Surrogate-model predictions

Task: estimate the surrogate HSE06 result for the lithium–nickel complex (Li(i)–Ni(Y)) in bixbyite yttrium oxide.
Answer: complex binding energy (energy cost of separating the pair) for (Ni(Y)-Li(i))^{+} formed from Ni(Y)^{0} + Li(i)^{+} 0.51 eV

Task: estimate the surrogate HSE06 result for the chlorine–hafnium complex (Cl(i)–Hf(La)) in A-lanthanum oxide.
Answer: complex binding energy (energy cost of separating the pair) for (Hf(La)-Cl(i))^{+} formed from Hf(La)^{+} + Cl(i)^{0} 0.52 eV

Task: estimate the estimated HSE06 result for the nickel–gallium complex (Ni(i)–Ga(P)) in indium phosphide.
Answer: complex binding energy (energy cost of separating the pair) for (Ga(P)-Ni(i))^{2+} formed from Ga(P)^{+} + Ni(i)^{+} 0.57 eV

Task: estimate the ML-HSE06 result for the vacancy–zirconium complex (VZn–ZrGa) in IGZO [P2/m] (an ordered alloy) (remark: shallow levels aren't counted).
Answer: (+/2+) level relative to the valence band maximum 0.67 eV